Rough figures, taken from calculations and perturbed at random

Task: estimate the approximate hybrid DFT (HSE06) result for the vacancy-La pair (VO–LaZr) in zircon (ZrSiO4).
Answer: charge-state transition level (2-/-) referenced to the VBM 6.35 eV

Task: estimate the approximate hybrid DFT (HSE06) result for a vanadium atom occupying a Si lattice site adjacent to a B atom occupying a Si lattice site in 4H-SiC.
Answer: binding energy (positive if bound) for (B_Si-vanadium_Si)′ from B_Si′ + vanadium_Si^× 0.08 eV

Q: What does approximate hybrid DFT (HSE06) give for Be on B's site next to a vacancy of As in cubic BAs [F-43m] (remark: Be_B–v_As can rearrange into a lower defect; v_As(+1) can rearrange into a lower defect)?
A: The binding energy (positive if bound) for Fermi energy at the valence band edge is 1.32 eV.

Task: estimate the approximate hybrid DFT (HSE06) result for the H-vacancy pair (H_i–v_O) in ordered Hf0.5Zr0.5O2 [No. 7] (long-range-ordered alloy).
Answer: charge-state transition level (3-/2-) referenced to the VBM 5.39 eV

Task: estimate the approximate DFT (r2SCAN) result for migration of the Ca_La–v_La pair in hexagonal La2O3 [No. 164] (net charge -4) (remark: The guest and the vacancy have formal charges of one sign, so they may repel, and be kept together only by the definition).
Answer: (0 0 1) in-plane migration barrier 1.92 eV

Task: estimate the approximate hybrid DFT (HSE06) result for the F-C pair (FO–CAl) in α-Al2O3 [No. 167] (remark: C_Al–F_O(-3) has rearranged away from the named sites; C_Al–F_O can rearrange into a lower defect; the host may rearrange around C_Al(-3)).
Answer: binding energy (positive if bound) for (C_Al-F_O)′′′ from C_Al′′′ + F_O^× 5.11 eV

Q: What does approximate hybrid DFT (HSE06) give for Ga on Si's site next to Zn on Si's site in diamond cubic Si [Fd-3m]?
A: The binding energy (positive if bound) for Fermi energy at the conduction band edge is -0.41 eV.

Task: estimate the approximate DFT (r2SCAN) result for Pd migration by the interstitial mechanism in GeO2 [P42/mnm] (rutile, charge 0).
Answer: barrier to migration in the [0 0 1] direction 0.04 eV

Q: What does approximate hybrid DFT (HSE06) give for the vacancy-In pair (VGa–InGa) in GaAs (remark: In_Ga–v_Ga can rearrange into a lower defect; v_Ga can rearrange into a lower defect)?
A: The binding energy (positive if bound) for neutral defects is 0.02 eV.

Q: What does approximate hybrid DFT (HSE06) give for the H-Si pair (H_i–Si_Ga) in GaP?
A: The binding energy (positive if bound) for (Si_Ga-H_i)^× from Si_Ga^• + H_i′ is 0.88 eV.

Q: What does approximate hybrid DFT (HSE06) give for N on O's site next to Zn on Ga's site in InGaZnO4 [P2/m] (an ordered alloy) (remark: the host may rearrange around N_O–Zn_Ga(+2))?
A: The charge-state transition level (-/2+) under the CBM is 1.67 eV.

Q: What does approximate hybrid DFT (HSE06) give for the Ca-Ca pair (CaLa–CaLa) in rhombohedral AlLaO3 [No. 167]?
A: The binding energy (positive if bound) for (Ca_La-Ca_La)^× from Ca_La^× + Ca_La^× is 0.14 eV.